a β-Ga2O3/β-Ga0.5Al1.5O3 heterostructure (substrate: β-AlIn0.5Ga0.5O3(010)) was studied in an ML model of a dielectric-dependent hybrid+SOC (remark: this method failed a lab check), where its VBO (β-Ga2O3 relative to β-Al1.5Ga0.5O3) equals 0.2 eV. KTaO3/AgNbO3 on NdGaO3(001) was studied in an ML model of a dielectric-dependent hybrid+SOC (remark: this method failed a lab check), where its VBO (KTaO3 relative to AgNbO3) equals -1.2 eV. Ba0.5Pb0.5Hf0.5Ti0.5O3/PbZr0.5Ti0.5O3 on SrZr0.5Hf0.5O3(001) was studied in an ML model of a dielectric-dependent hybrid+SOC (remark: this method failed a lab check), where its VBO (Ba0.5Pb0.5Hf0.5Ti0.5O3 relative to PbZr0.5Ti0.5O3) equals -0.4 eV. La0.5Bi0.5Ga0.75In0.25O3/K0.5Ag0.5TaO3 on LaGaO3(001) was studied in an ML model of a dielectric-dependent hybrid+SOC (remark: this method failed a lab check), where its VBO (La0.5Bi0.5Ga0.75In0.25O3 relative to K0.5Ag0.5TaO3) equals 0.4 eV. Within an ML model of a dielectric-dependent hybrid+SOC, a Pb0.5Ca0.5HfO3/PbSnO3 heterostructure (substrate: Y0.5Bi0.5Sc0.75Lu0.25O3(001)) (remark: this method failed a lab check) is found to have a VBO (Ca0.5Pb0.5HfO3 relative to PbSnO3) of 0.5 eV. β-Al1.25Ga0.75O3/β-Al0.75Ga1.25O3 on β-AlGaO3(010) was studied in an ML model of a dielectric-dependent hybrid+SOC (remark: this method failed a lab check), where its VBO (β-Al1.25Ga0.75O3 relative to β-Al0.75Ga1.25O3) equals -0.1 eV. Within an ML model of a dielectric-dependent hybrid+SOC, β-AlGaO3/β-In0.25Ga1.75O3 on β-Al0.75Ga1.25O3(001) (remark: this method failed a lab check) is found to have a VBO (β-AlGaO3 relative to β-In0.25Ga1.75O3) of -0.2 eV. Within an ML model of a dielectric-dependent hybrid+SOC, β-Al1.25Ga0.75O3/β-Al1.25In0.5Ga0.25O3 on β-Al0.5Lu1.5O3(001) (remark: this method failed a lab check) is found to have a VBO (β-Al1.25Ga0.75O3 relative to β-Al1.25In0.5Ga0.25O3) of 0.0 eV.